Machine-learning estimates, not calculations

Crystal; Symmetry; Case; Method; Remark; Result
wurtzite AlN; P63mc; Fe_Al substitutional defect as a nearest neighbour of Na on the Al sublattice; ML-HSE06; -; energy lowering upon pairing, Fe_Al(0) + Na_Al(+1) → Fe_Al–Na_Al(+1) 0.53 eV
2H-MoS2; P63/mmc; complex of a Se_S substitution and Si in place of one Mo atom; ML-estimated HSE06; shallow levels aren't counted; E_C − ε(-1/-2) 0.63 eV
rutile GeO2; -; substitutional Zn on the Ge sublattice beside substitutional Ti on the Ge sublattice; ML-HSE06; -; stabilization energy of the pair in Ti_Ge(0) + Zn_Ge(0) → Ti_Ge–Zn_Ge(0) 0.26 eV
ZnS; -; interstitial Ti atoms with charge +1, zinc-blende; surrogate HSE06; -; energy barrier for diffusion (excluding formation) 1.34 eV
anatase TiO2; I41/amd; Nb on Ti's site next to interstitial Co; estimated HSE06; -; defect-pair binding energy for Nb_Ti(+1) + Co_i(+3) → Nb_Ti–Co_i(+4) -0.27 eV
zircon, ZrSiO4; -; nearest-neighbor pair of hafnium in place of one zirconium atom and a copper atom occupying a silicon site; ML-estimated HSE06; -; fixed-charge binding energy for Cu_Si(-3) + Hf_Zr(0) → Cu_Si–Hf_Zr(-3) 0.28 eV
2H-WS2; -; Mo_W-Mo_W pair; ML-HSE06; -; neutral complex dissociation energy -0.17 eV
Hf0.5Zr0.5O2 in hafnia's polar orthorhombic form, with Hf and Zr in alternate (001) planes; -; I_O-V_Zr complex; ML-predicted HSE06; -; charge-neutral pair binding energy 7.67 eV
zinc-blende InP; -; C on the P sublattice in the first coordination shell of substitutional Be on the In site; ML-HSE06; shallow levels aren't counted; distance of the -1/-2 level below the conduction band 1.08 eV
wurtzite GaN; P63mc; Nb_Ga substitutional defect next to the Cd_Ga substitutional defect; ML-predicted HSE06; -; stabilization energy of the pair in Cd_Ga(-1) + Nb_Ga(+2) → Cd_Ga–Nb_Ga(+1) 1.13 eV
diamond cubic Si; Fd-3m; single Fe interstitial paired with an interstitial Fe atom at nearest-neighbour distance; estimated HSE06; shallow levels aren't counted; thermodynamic charge transition level (+2/+1) from the valence band 0.39 eV
zinc-blende GaAs; F-43m; Sn at a site normally held by Ga immediately neighbouring one I atom in place of a host As atom; ML-estimated HSE06; -; complex binding energy with E_F at mid-gap -0.86 eV
beta-Ga2O3; -; O interstitial with substitutional Sr on the Ga site as its nearest neighbour; ML-predicted HSE06; -; neutral complex dissociation energy 1.59 eV
ZrO2; P21/c; I interstitial in the -1 charge state, monoclinic; ML-r2SCAN; -; activation energy for migration 1.78 eV
HfSiO4; -; Mo_int^+6, zircon-type; ML-estimated r2SCAN; -; migration energy 1.44 eV
4H-SiC; -; Cl_C substitutional defect adjacent to a single Au atom replacing C; estimated HSE06; shallow levels aren't counted; energy of the +2/+1 transition above the valence band top 1.37 eV
m-HfO2; -; extra Cu atom between lattice sites and the Cu_i defect on neighbouring sites; surrogate HSE06; -; binding energy (positive if they attract) (Fermi level at the host's own trapped hole's level) -1.6 eV
germanium; -; Zn substituting for Ge next to a V_Ge vacancy; surrogate HSE06; -; binding energy (Fermi level at mid-gap) 0.74 eV
h-BN; P63/mmc; C on B's site next to Fe on B's site; surrogate HSE06; shallow levels aren't counted; position of the -1/-2 level above the VBM 5.38 eV
La2O3; P-3m1; interstitially diffusing Zr, q = +4, hexagonal; ML-estimated HSE06; -; hopping barrier for long-range diffusion 1.72 eV
CaF2; Fm-3m; Ta replacing a Ca atom beside F substituting for Ca; estimated HSE06; shallow levels aren't counted; (+2/+1) level measured from the valence band maximum 4.39 eV
beta-Si3N4; P63/m; Hf substituting for Si next to a Lu_Si substitution; estimated HSE06; -; binding energy with pair and constituents neutral 0.22 eV
rhombohedral perovskite LaAlO3; -; B on Al's site next to a vacancy of Al; ML-HSE06; -; binding energy (positive if they attract) (between neutral defects) 0.53 eV
crystalline InGaZnO4, with Ga and Zn ordered in rows; -; Cd substituting for Zn beside Be at a Ga site; ML-estimated HSE06; -; binding energy (positive if they attract) (Be_Ga(+1) + Cd_Zn(+1) → Be_Ga–Cd_Zn(+2)) 0.08 eV
zinc-blende ZnSe; F-43m; Fe on Zn's site next to Mg on Zn's site; estimated HSE06; shallow levels aren't counted; transition level above valence band (+1/0) 0.29 eV
AlAs; -; N_As + V_As complex with charge +1, zinc-blende; ML-HSE06; -; kinetic barrier to long-range diffusion 2.69 eV
cubic Sc2O3; -; complex of a Nb_Sc substitution and substitutional tellurium on the oxygen sublattice; surrogate HSE06; -; binding energy for all-neutral constituents 0.87 eV
zinc-blende SiGe; -; Bi-on-Si substitution next to one Lu atom in place of a host Ge atom, an ordered alloy; surrogate HSE06; shallow levels aren't counted; transition level below conduction band (+1/0) 1.04 eV
magnesia (MgO); #225; complex formed by substitutional F on the O site and interstitial vanadium; estimated HSE06; -; association energy (F_O⁺ + vanadiumᵢ³⁺ → (F_O-vanadiumᵢ)⁴⁺, positive means attraction) -1.3 eV
bixbyite In2O3; -; complex of F on the O sublattice and the In interstitial at nearest-neighbour separation; estimated HSE06; shallow levels aren't counted; transition level for +2/+1 relative to the VBM 2.52 eV
Cu2O; Pn-3m; migration of interstitial Al, cuprite, charge +1; ML-predicted HSE06; -; hopping barrier for long-range diffusion 0.82 eV
wurtzite ZnO; -; interstitial C atom and interstitial Be on neighbouring sites; ML-predicted HSE06; shallow levels aren't counted; +2/+1 ionization level above the VBM 2.42 eV